crystal; space group; functional; cohesive energy with spin-orbit coupling [eV/atom]
SiAu4; I41/amd, No. 141; ML-r²SCAN; 3.80
RhNi8In8Ba7; Cm, No. 8; ML-r2SCAN+rVV10; 3.56
BiAlBa2Sb; Pmmn, No. 59; ML-r2SCAN+rVV10; 3.45
PdSn6Zn6YBa3; Cmmm, No. 65; ML-r²SCAN; 2.94
Ga3In3AlScTe8; I-42m, No. 121; ML-r2SCAN+rVV10; 3.12
CaB3P; I4mm, No. 107; ML-r²SCAN; 5.30
Hf4Sc8Sb7; P4/nmm; ML-r2SCAN+rVV10; 4.93
Ga2AlIrSr; P4/mmm, No. 123; ML-r²SCAN; 4.07